C16H14Br2N2 (space group P21/c) by ML-r2SCAN+rVV10 -> vibrational free energy at 50 K 203 meV atom⁻¹
Hg2NaH5F10 (space group P21) by ML-r2SCAN -> vibrational free energy at 50 K 107 meV atom⁻¹
CuZnAlCaF9 (space group Cm) by ML-r2SCAN+rVV10 -> vibrational free energy at 50 K 56 meV atom⁻¹
Sr5P3S12Cl (space group P63/m) by ML-r2SCAN -> vibrational free energy at 50 K 41 meV atom⁻¹
ScBa2GeO6 (space group Fm-3m) by ML-r2SCAN -> vibrational free energy at 50 K 53 meV atom⁻¹
ZrNi2InO4 (space group P-3m1) by ML-r2SCAN -> vibrational free energy at 50 K 54 meV atom⁻¹
Ga3AsTe3 (space group Cm) by ML-r2SCAN+rVV10 -> vibrational free energy at 50 K 25 meV atom⁻¹
CuFeBi4S8 (space group F-43m) by ML-r2SCAN -> vibrational free energy at 50 K 29 meV atom⁻¹
Na2Li4Ti4Te9 (space group P3m1) by ML-r2SCAN -> vibrational free energy at 50 K 27 meV atom⁻¹
LiRbO (space group Cmce) by ML-r2SCAN -> vibrational free energy at 50 K 51 meV atom⁻¹
ScGaAs2 (space group Cmc21) by ML-r2SCAN -> vibrational free energy at 50 K 31 meV atom⁻¹
ZrSr2CO6 (space group I4/mmm) by ML-r2SCAN+U -> vibrational free energy at 50 K 76 meV atom⁻¹
Ag2Ge2W3Se7O5 (space group P3) by ML-r2SCAN -> vibrational free energy at 50 K 43 meV atom⁻¹
O2Mg2P3 (space group C2/m) by ML-r2SCAN+rVV10 -> vibrational free energy at 50 K 62 meV atom⁻¹
AlFeLu2O6 (space group R3) by ML-r2SCAN+U -> vibrational free energy at 50 K 67 meV atom⁻¹
BeH4As2O4 (space group Pmma) by ML-r2SCAN+rVV10 -> vibrational free energy at 50 K 147 meV atom⁻¹
Au3Bi4Sc3O12 (space group P-1) by ML-r2SCAN -> vibrational free energy at 50 K 52 meV atom⁻¹
Al2Cr2O7 (space group C2/m) by ML-r2SCAN+U -> vibrational free energy at 50 K 83 meV atom⁻¹
Al3B4 (space group Immm) by ML-r2SCAN -> vibrational free energy at 50 K 87 meV atom⁻¹
Nb3B4 (space group Immm) by ML-r2SCAN -> vibrational free energy at 50 K 81 meV atom⁻¹
CuSr3O4 (space group P3112) by ML-r2SCAN+U -> vibrational free energy at 50 K 47 meV atom⁻¹
TaGd2O5 (space group P21/c) by ML-r2SCAN -> vibrational free energy at 50 K 57 meV atom⁻¹
F3Si (space group I-4) by ML-r2SCAN -> vibrational free energy at 50 K 71 meV atom⁻¹
BaTe2 (space group C2/c) by ML-r2SCAN+rVV10 -> vibrational free energy at 50 K 13 meV atom⁻¹
Cu2Sc5Te (space group Pnnm) by ML-r2SCAN -> vibrational free energy at 50 K 29 meV atom⁻¹
AlBeCdAgS4 (space group Pc) by ML-r2SCAN+rVV10 -> vibrational free energy at 50 K 47 meV atom⁻¹
AsF3 (space group R-3) by ML-r2SCAN+rVV10 -> vibrational free energy at 50 K 49 meV atom⁻¹
Ho(CH3ON)2(HCO2)3 (space group C2) by ML-r2SCAN -> vibrational free energy at 50 K 186 meV atom⁻¹
MnRbO4 (space group Pnma) by ML-r2SCAN -> vibrational free energy at 50 K 68 meV atom⁻¹
LaNi5 (space group P6/mmm) by ML-r2SCAN -> vibrational free energy at 50 K 31 meV atom⁻¹
Ag3Ta3Rb4K2Se12 (space group Pnna) by ML-r2SCAN+rVV10 -> vibrational free energy at 50 K 20 meV atom⁻¹
CaBa5S6 (space group C2/m) by ML-r2SCAN+rVV10 -> vibrational free energy at 50 K 25 meV atom⁻¹